Approximate values from a learned model for real and hypothetical materials (not simulated directly):

With ML-r2SCAN, we obtain for RaSrLa2Ta2CuO11 in P1, triclinic an average linear thermal expansion coefficient at 300 K of 9.8 ppm/°C.
Calculations on Li3Pa3Ge2Se5S6 in P2_1/m, monoclinic with ML-r2SCAN+rVV10 yield an average linear thermal expansion coefficient at 300 K of 16.0 ppm/°C.
With ML-r2SCAN, quasi-harmonic to first order, we obtain for La3Ru11 in Immm, orthorhombic a mean linear thermal expansion coefficient at 300 K from r2SCAN of 8.7 ppm/°C.
With ML-r2SCAN, quasi-harmonic to first order, we obtain for Co4Mg in Pnma, orthorhombic a mean linear thermal expansion coefficient at 300 K from r2SCAN of 13.6 ppm/°C.
Calculations on Sc3In2N5 in P1, triclinic with ML-r2SCAN yield an average linear thermal expansion coefficient at 300 K of 6.4 ppm/°C.
With ML-r2SCAN, we obtain for Zr3Pt3Co in Fd-3m, cubic an average linear thermal expansion coefficient at 300 K of 8.6 ppm/°C.
With ML-r2SCAN, we obtain for HfPdP in Pnma, orthorhombic an average linear thermal expansion coefficient at 300 K of 10.5 ppm/°C.
With ML-r2SCAN, we obtain for AgBiO2 in R-3m an average linear thermal expansion coefficient at 300 K of 6.5 ppm/°C.
Calculations on MnNiIr in Cmcm, orthorhombic with ML-r2SCAN, quasi-harmonic to first order yield a mean linear thermal expansion coefficient at 300 K from r2SCAN of 10.1 ppm/°C.
With ML-r2SCAN+rVV10, quasi-harmonic to first order, we obtain for ZnAlPS in R3m a mean linear thermal expansion coefficient at 300 K from r2SCAN of 5.3 ppm/°C.
Calculations on Sn in Fd-3m, cubic with ML-r2SCAN yield an average linear thermal expansion coefficient at 300 K of 6.1 ppm/°C.
Calculations on KLiTlFeBr6 in F-43m with ML-r2SCAN, quasi-harmonic to first order yield a mean linear thermal expansion coefficient at 300 K from r2SCAN of 36.3 ppm/°C.